Estimates, from a fitted model

The ML-estimated thermal conductivity k of ZnS0.96O0.04 is generally given as 2.80 W/(m K). Reminder to self: ML-estimated thermal conductivity of CoSbY (F-43m, cubic) = 2.6 W/(m K).